Rough figures, taken from calculations and perturbed at random.

As for interstitial nickel diffusion in rhombohedral LiTaO3 (q=0), the upper bound to the energy barrier for migration in three dimensions with approximate DFT-r2SCAN comes out at about 1.41 eV.
This section concerns the AlP1−xSbx (x = 0.125)/MgS1−xTex (x = 0.125) heterojunction on a (110) GaAs substrate (remark: this method failed a lab check: barrier for electrons), whose barrier height for electrons going from AlP0.875Sb0.125 to MgS0.875Te0.125 in approximate HSE06 + spin-orbit coupling is about 0.32 eV.
Evaluating the GB segregation energy at the energetically preferred site for Sc solute in Mo at 500 K with approximate DFT-r2SCAN gives -0.54 eV.
The entry for Zr on La's site next to a vacancy of O in hexagonal La2O3 (P-3m1) records the approximate DFT-r2SCAN lowest energy found at a separation of 4.64 Å relative to the nearest-neighbor pair (charge state +3) as about 0.80 eV.
Going by approximate r²SCAN+rVV10 with HSE06 band edges, the φBp for a PrMg2(111) contact to La2GeI2(0001) (remark: this method failed a lab check: a barrier's change between two metals on one substrate; 4f levels left out) should be about 0.36 eV.
We consider MoTe2 on GeSe (remark: this method failed a lab check: barrier for holes), for which the approximate r²SCAN+rVV10 with HSE06 band edges barrier height for holes going from GeSe to MoTe2 is -0.2 eV.
Our approximate DFT-HSE06 estimate of the 3D migration energy barrier Em for La migration by the interstitial mechanism in ZnTe (F-43m, zinc-blende, charge +3) (remark: The r2SCAN search in the smaller supercell gave a path whose top lies 0.3 eV above this path's highest saddle in that same cell) is about 1.05 eV.
With the approximate DFT-r2SCAN functional, the GB segregation energy at the energetically preferred site for Si solute in Ir at 550 K works out to about -1.39 eV.
When Te in place of As or P at the interface of In0.5Al0.5As on InP(001) (1.43×10¹⁴ per cm²) is treated with approximate DFT-r2SCAN, the partitioning energy (bulk In0.5Al0.5As minus bulk InP) is about 0.1 eV.
We report the approximate DFT-HSE06 complex binding energy (energy cost of separating the pair) for neutral defects for Si on B's site next to a vacancy of N in h-BN (P63/mmc) (remark: Si_B–v_N(0) has rearranged away from the named sites) as about 4.1 eV.
In approximate r²SCAN (VASP, relaxed, force limit: 0.015, k points: 4, spin orbit: False), the E_seg (bulk → site) associated with substitutional Sb on Si site 1 of plane 3, with 4 Si nearest neighbors, in sample 17 of an amorphous Ti0.50Si0.50 contact to Si is -0.53 eV.
Within approximate DFT-r2SCAN, the segregation energy normalized by the number of defects for the Σ13(134) boundary of Cu with C segregated to both interstitial position 1 and the compact substitutional site comes to -1.36 eV.
Q: What is the approximate DFT-HSE06 (+2/+1) CTL below the CBM for a carbon-on-lanthanum substitution in hexagonal La2O3 (remark: a lower state of C_La(+2) may be missing; C_La can rearrange into a lower defect)? A: about 4.52 eV.
Here the barrier height for electrons going from Bi12SiO20 to HfO2 for Pbca HfO2(001) on I23 Bi12SiO20(100) is given by approximate r²SCAN+rVV10 with HSE06 band edges as about 1.38 eV.
System: R-3m Cs2O(0001) on P-3m1 Ge2Sb2Te5(0001); functional: approximate r²SCAN+rVV10 with HSE06 band edges; barrier height for holes going from Cs2O to Ge2Sb2Te5: about -0.15 eV.
At the approximate r²SCAN (VASP, relaxed) level, the E_seg (bulk → site) for Sb for Si in plane 3 (site 1, with 4 Si as neighbours) at a contact of amorphous Ti0.62Si0.38 on Si, sample 2 is about -0.56 eV.
For lead iodide/WSi2N4 bilayer (remark: this method failed a lab check: barrier for holes), we find the approximate r²SCAN+rVV10 with HSE06 band edges barrier height for holes going from WSi2N4 to PbI2 to be 1.03 eV.
Approximate DFT-r2SCAN | substitutional C on Ge or Si sites at the Si0.75Ge0.25/Si(110) interface (sheet concentration of 1.19×10¹⁴ atoms/cm²) (remark: the alloy is an ordered stand-in) | transfer energy from bulk Si to bulk Si0.75Ge0.25 | about 0.1 eV
